# Learned estimates of DFT results

Task: estimate the ML-r2SCAN result for RhPdAlMg (space group Fmmm).
Answer: mean linear thermal expansion at 300 K 11.6 ppm/K

Q: What does ML-r2SCAN with HSE06 band edges give for a Nb dopant on a Zr site (Nb_Zr) in Zr2HfCa3N6 (space group C2/m) (remark: further charges may be stable)?
A: The transition level above valence band (+1/0) is 1.43 eV.

Task: estimate the ML-r2SCAN+rVV10 with HSE06 band edges result for a F dopant on an O site (F_O) in SnCa3O (space group Pm-3m) (optimal growth conditions for forming the defect) (remark: further charges may be stable).
Answer: formation energy with Fermi level in mid gap 0.34 eV

Task: estimate the ML-r2SCAN result for the (11-1) surface of AlCsSi7Te12 (space group P1).
Answer: ionization energy 5.16 eV

Task: estimate the ML-HSE06 result for Be2BPN4 (space group P2_1/m).
Answer: predicted band gap 5.65 eV

Task: estimate the ML-r2SCAN+U result for the (210) surface of Lu2TiO5 (space group Pnma).
Answer: ionization energy 6.54 eV

Task: estimate the ML-r2SCAN with HSE06 band edges result for a Sb interstitial (Sb_i) in SnK8Sb4 (space group Fd-3m) (optimal growth conditions for forming the defect) (remark: further charges may be stable).
Answer: formation energy with Fermi level in mid gap 1.23 eV

Q: What does ML-r2SCAN with HSE06 band edges give for CoGa3 on top of H-terminated diamond(100) (remark: this method failed a lab check)?
A: The electron barrier is 4.91 eV.

Task: estimate the ML-r2SCAN result for non-crystalline (SnO2)0.44(ZnO)0.25(HfO2)0.21(SiO2)0.1 (remark: a learned potential made the glass).
Answer: static dielectric constant 14.3

Task: estimate the ML-r2SCAN result for the crystalline HfAlN2/amorphous Al2O3 interface (remark: a learned potential made the glass).
Answer: unrelaxed work of separation 2.59 J/m²

Q: What does ML-r2SCAN give for CoAsTe (space group Pbca)?
A: The shear modulus is 88 GPa.

Task: estimate the ML-r2SCAN+rVV10 with HSE06 band edges result for monolayer WSi2N4 on a Ta2Se electrode (remark: this method failed a lab check).
Answer: electron barrier 0.84 eV